ML estimates for materials that may not exist

| Crystal | Theory | Remark | n-type Schottky barrier [eV] |
|---|---|---|---|
| PtSn2 on Ga2AsP(001) | ML-r2SCAN with HSE06 band edges | this method failed a lab check | 1.23 |
| BAs (110) contacted by ZrGe₂ | ML-r2SCAN with HSE06 band edges | this method failed a lab check | 1.50 |
| InAs (110) contacted by TaSn₂ | ML-r2SCAN with HSE06 band edges | this method failed a lab check | -0.35 |
| SiGe (001) contacted by Ta₂Se | ML-r2SCAN with HSE06 band edges | this method failed a lab check | 0.63 |